Properties predicted by machine learning for possibly hypothetical materials.

Calculations on Te-S-As glass (15 at.% S and 3 at.% As, balance Te) with ML-r2SCAN+rVV10 (remark: a learned potential made the glass) yield a per-atom formation energy of 0.12 eV/atom.

Calculations on Se-Te-As-Si glass (24 at.% Te, 19 at.% As and 8 at.% Si, balance Se) with an ML model of a learned potential yield a mass density of 4.37 g/cm³.

With ML-r2SCAN+rVV10, we obtain for a (100)-oriented MgBe2Zn2Te5 surface (I-4m2) (from the bulk band edges) an IP of 5.42 eV.

Calculations on SrAgP (C2/m) with ML-r2SCAN yield a formation energy per atom of -0.83 eV/atom.